Estimated by a model fitted to DFT

We ran surrogate r²SCAN+rVV10 on rutile-type IrO2(110) on top of orthorhombic Ru5Si3(010) and found that its interfacial work of separation is 3.2 J/m2.

When tetragonal Mn2Au(001) on top of cubic MgAu(110) is calculated with surrogate r²SCAN+rVV10, the interfacial work of separation is 2.19 J/m2.

We ran surrogate r²SCAN+rVV10 on fcc Cu(100) on top of tetragonal TiGa3(112) and found that its interfacial work of separation is 2.94 J/m2.

When hexagonal ZrB2(10-11) on top of hexagonal Pr(0001) is calculated with surrogate r²SCAN+rVV10, the interfacial work of separation is 2.75 J/m2.

We ran surrogate r²SCAN+rVV10 on hexagonal Mg(10-11) on top of SnSe(111) [Cmcm] (remark: this method failed a lab check: work of separation) and found that its interfacial work of separation is 1.29 J/m2.

When Cmcm ZrSi2(010) on Fm-3m NdSe(100) is calculated with surrogate r²SCAN+rVV10, the interfacial work of separation is 2.19 J/m2.

When Ca(111)/MgO(001) is calculated with surrogate r²SCAN+rVV10 (remark: this method failed a lab check: a work of adhesion's change between two substrates), the interfacial work of separation is 0.33 J/m2.

We ran surrogate r²SCAN+rVV10 on rhombohedral Al2O3(0001) on top of rhombohedral MgPdF6(0001) and found that its interfacial work of separation is 1.29 J/m2.

When cubic Pd3Sn(111) on top of rhombohedral Sb(0001) is calculated with surrogate r²SCAN+rVV10, the interfacial work of separation is 1.32 J/m2.

We ran surrogate r²SCAN+rVV10 on I-4 Ti3Ge(110) on Fd-3m Ge(111) (remark: this method failed a lab check: work of separation) and found that its interfacial work of separation is 2.43 J/m2.

When Fm-3m Co(100) on P4/mmm MnPt(110) is calculated with surrogate r²SCAN+rVV10, the interfacial work of separation is 4.12 J/m2.

When P-3m1 Ag2BaS2(0001) on P-3m1 Pd3P2S8(0001) is calculated with surrogate r²SCAN+rVV10, the interfacial work of separation is 0.16 J/m2.

When Pm-3m HfIr3(100) on P-6m2 MoP(10-10) is calculated with surrogate r²SCAN+rVV10, the interfacial work of separation is 4.92 J/m2.

When Fm-3m NiSi2(110) on I4/mcm Ir3Si(101) is calculated with surrogate r²SCAN+rVV10, the interfacial work of separation is 3.92 J/m2.

When RuAl(110)/4H-structured SiC(10−10) is calculated with surrogate r²SCAN+rVV10 (remark: this method failed its lab check), the interfacial work of separation is 3.3 J/m2.

We ran surrogate r²SCAN+rVV10 on hexagonal Zr5Al3C(10-10) on top of cubic ScPd3(110) and found that its interfacial work of separation is 3.91 J/m2.

When P4/nmm HfSiS(001) on Fd-3m ZnAl2S4(100) is calculated with surrogate r²SCAN+rVV10 (remark: this method failed a lab check: work of separation), the interfacial work of separation is 0.38 J/m2.

We ran surrogate r²SCAN+rVV10 on cubic CaO(100) on top of rhombohedral IrF3(10-14) and found that its interfacial work of separation is 1.76 J/m2.

We ran surrogate r²SCAN+rVV10 on orthorhombic Y3Ge4(001) on top of tetragonal Sn(100) and found that its interfacial work of separation is 1.39 J/m2.

We ran surrogate r²SCAN+rVV10 on face-centered cubic Au(110) on top of cubic ZnTe(110) (remark: this method failed a lab check: work of separation) and found that its interfacial work of separation is 0.98 J/m2.

When tetragonal NbPd3(112) on top of orthorhombic Na2PtO2(011) is calculated with surrogate r²SCAN+rVV10 (remark: this method failed a lab check: work of separation), the interfacial work of separation is 0.96 J/m2.

When P-6m2 WC(10-10) on Fmmm Rb2P3(001) is calculated with surrogate r²SCAN+rVV10 (remark: this method failed a lab check: work of separation), the interfacial work of separation is 0.66 J/m2.

When tetragonal FePd(001) on top of CrB-type NiB(111) is calculated with surrogate r²SCAN+rVV10, the interfacial work of separation is 4.76 J/m2.

When Cmcm Pd3Te2(010) on I-42m Ag2ZnSnS4(001) is calculated with surrogate r²SCAN+rVV10 (remark: this method failed a lab check: work of separation), the interfacial work of separation is 0.95 J/m2.